{"compound": "In0.9375Ga0.0625As/AlAs0.3125Sb0.6875 on GaAs0.875Sb0.125(001)", "method": "ML-HSE06+SOC", "remark": "this method failed a lab check", "electron barrier from the first layer into the second [eV]": 0.76}
{"compound": "GaAs0.375P0.5Sb0.125/In0.1875Ga0.8125As0.25P0.75 on GaAs(001)", "method": "ML-HSE06+SOC", "remark": "this method failed a lab check", "electron barrier from the first layer into the second [eV]": -0.03}